## amorphous As oxynitride with 5% N
an ML model of a learned potential results
density (d): 3.6 g/cc

## glassy Al$_{0.42}$Ta$_{0.34}$Mg$_{0.13}$Si$_{0.11}$O$_{1.83}$
an ML model of a learned potential results
density (d): 4.8 g/cc

## amorphous Si48Ti41Y11 oxide
an ML model of a learned potential results
density (d): 3.2 g/cc

## amorphous Al72Ta20Ge8 oxide
an ML model of a learned potential results
density (d): 4.3 g/cc

## glassy Te$_{0.52}$Se$_{0.22}$Ge$_{0.19}$Sb$_{0.07}$
an ML model of a learned potential results
density (d): 5.1 g/cc

## glassy As$_{0.32}$Te$_{0.29}$Ge$_{0.18}$Si$_{0.12}$Se$_{0.09}$
an ML model of a learned potential results
density (d): 4.7 g/cc

## glassy silicon strontium oxynitride (Si$_{0.82}$Sr$_{0.18}$O$_{1.392}$N$_{0.285}$)
an ML model of a learned potential results
density (d): 2.8 g/cc

## amorphous As40La39Ta21 oxynitride with 23% N
an ML model of a learned potential results
density (d): 5.9 g/cc

## amorphous As93Al7 oxide
an ML model of a learned potential results
density (d): 3.5 g/cc

## glassy Te$_{0.29}$As$_{0.25}$S$_{0.24}$Sb$_{0.22}$
an ML model of a learned potential results
density (d): 4.9 g/cc

## amorphous As59Ta41 oxide
an ML model of a learned potential results
density (d): 4.9 g/cc

## glassy Al$_{0.46}$Si$_{0.42}$Ti$_{0.12}$O$_{1.77}$
an ML model of a learned potential results
density (d): 2.6 g/cc

## glassy Si$_{0.51}$S$_{0.31}$Se$_{0.1}$Ge$_{0.08}$
an ML model of a learned potential results
density (d): 2.7 g/cc

## glassy Si$_{0.42}$Mg$_{0.35}$Al$_{0.23}$O$_{1.54}$
an ML model of a learned potential results
density (d): 2.6 g/cc

## amorphous As36Te64
an ML model of a learned potential results
density (d): 5.5 g/cc

## glassy As$_{0.55}$S$_{0.33}$Ge$_{0.07}$Sb$_{0.05}$
an ML model of a learned potential results
density (d): 3.8 g/cc

## glassy Al$_{0.58}$Y$_{0.21}$La$_{0.16}$Si$_{0.05}$O$_{1.53}$
an ML model of a learned potential results
density (d): 4.1 g/cc

## glassy AlYScO$_x$ (Al:Y:Sc = 66:25:9)
an ML model of a learned potential results
density (d): 3.7 g/cc

## amorphous Sb27Se73
an ML model of a learned potential results
density (d): 5.0 g/cc

## amorphous Mg43Si34Ta23 oxynitride with 28% N
an ML model of a learned potential results
density (d): 4.5 g/cc

## glassy germanium-tellurium-selenium (20 at.% Ge, 20 at.% Te and 60 at.% Se)
an ML model of a learned potential results
density (d): 4.4 g/cc

## glassy Si$_{0.68}$Y$_{0.23}$Ta$_{0.09}$O$_{1.93}$
an ML model of a learned potential results
density (d): 3.4 g/cc

## glassy scandium silicon lanthanum oxynitride (Sc$_{0.58}$Si$_{0.33}$La$_{0.09}$O$_{0.833}$N$_{0.555}$)
an ML model of a learned potential results
density (d): 3.9 g/cc

## amorphous Sr42Sb31Al27 oxide
an ML model of a learned potential results
density (d): 4.1 g/cc

## glassy Si$_{0.62}$Sc$_{0.25}$La$_{0.13}$O$_{1.81}$
an ML model of a learned potential results
density (d): 3.2 g/cc

## glassy silicon aluminum titanium oxynitride (Si$_{0.73}$Al$_{0.19}$Ti$_{0.08}$O$_{1.409}$N$_{0.331}$)
an ML model of a learned potential results
density (d): 2.5 g/cc

## glassy Ge$_{0.46}$Si$_{0.22}$Se$_{0.21}$S$_{0.11}$
an ML model of a learned potential results
density (d): 4.0 g/cc

## amorphous LaAlSiOx (La:Al:Si = 69:20:11)
an ML model of a learned potential results
density (d): 5.3 g/cc

## glassy silicon tantalum aluminum oxynitride (Si$_{0.69}$Ta$_{0.18}$Al$_{0.13}$O$_{1.498}$N$_{0.351}$)
an ML model of a learned potential results
density (d): 3.5 g/cc

## glassy silicon aluminum strontium oxynitride (Si$_{0.5}$Al$_{0.43}$Sr$_{0.07}$O$_{1.29}$N$_{0.283}$)
an ML model of a learned potential results
density (d): 2.8 g/cc

## amorphous Al47Sb42La11 oxynitride with 33% N
an ML model of a learned potential results
density (d): 4.6 g/cc

## amorphous Ge27Sb16Te40Se17
an ML model of a learned potential results
density (d): 5.4 g/cc